Task: estimate the ML model of the study of a defect (r2SCAN, against HSE06's band edges) result for S_N in Sr3Ca6Tm2N8 in C2 (remark: further charges may be stable).
Answer: defect's formation energy in mid-gap, under the growth that favours it 0.74 eV

Q: What does ML-DFT (r2SCAN) give for Hf6TaNb2O3 in P3m1?
A: The energy of formation is -1.38 eV/atom.